These calculated values have been blurred a little, so none is exact.

Property: pairing energy (> 0 is attractive) for $\mathrm{Mg_{Hf}}$′′ + $\mathrm{N_{O}}^{••}$ → ($\mathrm{Mg_{Hf}}$–$\mathrm{N_{O}}$)$^{×}$; system: the Mg–N complex ($\mathrm{Mg_{Hf}}$–$\mathrm{N_{O}}$) in monoclinic HfZrO$_{4}$ (Pc, long-range-ordered alloy) (remark: the host may rearrange around Mg_Hf–N_O(0)); approximate PBE0 value: about 1.5 eV.
The approximate r2SCAN number for the pairing energy (> 0 is attractive) for $\mathrm{Al_{Hf}}$′ + $\mathrm{v_{O}}$′ → ($\mathrm{Al_{Hf}}$–$\mathrm{v_{O}}$)′′ of the Al–vacancy complex ($\mathrm{Al_{Hf}}$–$\mathrm{v_{O}}$) in monoclinic HfO$_{2}$ is -0.3 eV.
The approximate PBE0 pairing energy (> 0 is attractive) for $\mathrm{Sn_{Ga}}^{•}$ + $\mathrm{O_{i}}^{×}$ → ($\mathrm{Sn_{Ga}}$–$\mathrm{O_{i}}$)$^{•}$ for the Sn–O complex ($\mathrm{Sn_{Ga}}$–$\mathrm{O_{i}}$) in beta-Ga$_{2}$O$_{3}$ (remark: Sn_Ga–O_i(+1) is lower with its parts further apart) is about -0.10 eV.
We consider the N–P complex ($\mathrm{N_{O}}$–$\mathrm{P_{Si}}$) in tetragonal HfSiO$_{4}$ (I4$_{1}$/amd), for which the approximate r2SCAN pairing energy (> 0 is attractive) for $\mathrm{N_{O}}^{×}$ + $\mathrm{P_{Si}}^{•}$ → ($\mathrm{N_{O}}$–$\mathrm{P_{Si}}$)$^{•}$ is 0.5 eV.
[approximate HSE06] The pairing energy (> 0 is attractive) for Fermi level at the valence band maximum for Fe on Ga's site next to Ge on Ga's site in wurtzite GaN (P63mc) is 0.2 eV.
